Calculated results with some random noise added

## 4H-SiC, C-on-Si antisite defect adjacent to Ga substituting for Si (CSi–GaSi)
approximate HSE results
Eb (positive = bound) for (C_Si–Ga_Si)′ from C_Si× + Ga_Si′: 0.26 eV

## θ-Al2O3 (C2/m), F on O's site next to Mg on Al's site
approximate HSE results
Eb (positive = bound) for neutral pair from neutral constituents: 6.89 eV

## GaN, As substituting for N adjacent to Fe substituting for Ga (AsN–FeGa)
approximate HSE results
Eb (positive = bound) for (As_N–Fe_Ga)•• from As_N• + Fe_Ga× + h⁺: 0.92 eV

## m-HfO₂, F substituting for O adjacent to S substituting for O (FO–SO)
approximate HSE results
remark: a level of F_O–S_O may be missing
Eb (positive = bound) for (F_O–S_O)′ from F_O× + S_O′: 0.55 eV